| compound | symmetry | functional | hole mass [m_e] |
|---|---|---|---|
| CeCrPdO5 | C2/c | ML-r²SCAN+U | 2.8 |
| orthorhombic BiIn2O3F3 | P21212 | ML-r²SCAN+rVV10 | 2.6 |
| rhombohedral RaMg(CO3)2 | R-3m | ML-r²SCAN | 2.2 |
| orthorhombic BeHCl | Immm | ML-r²SCAN+rVV10 | 1.5 |
| triclinic C2H6NI2 | P-1 | ML-r²SCAN+rVV10 | 1.6 |
| orthorhombic GaIrSe3 | Pnma | ML-r²SCAN | 1.3 |
| monoclinic Y2Mg3ONSe3Br | P21/m | ML-r²SCAN+rVV10 | 1.0 |
| Rb2Li2CeO4 | C2/m | ML-r²SCAN | 5 |